orthorhombic Al2Nb (Cmcm, orthorhombic) (room temperature) — ML-estimated hardness: 3.45 GPa
SiSb2 has a room-temperature ML-estimated hardness of 0.93 GPa.
Al2Sr3Sb2 is known to have a room-temperature ML-estimated Knoop hardness of 1.8 GPa.
Q: What is the ML-estimated Knoop hardness of Co5SnB2 (I4/mcm)?
A: 8.4 GPa.